# Learned estimates of DFT results (not first-principles results)

## Tl (0001) on top of SiC (110) (zinc blende structure)
ML-r²SCAN+rVV10 with HSE06 band edges results
n-type Schottky barrier: 0.57 eV

## Rh (111) on top of Al2SiO5 (101) (andalusite structure)
ML-r²SCAN+rVV10 with HSE06 band edges results
n-type Schottky barrier: 3.22 eV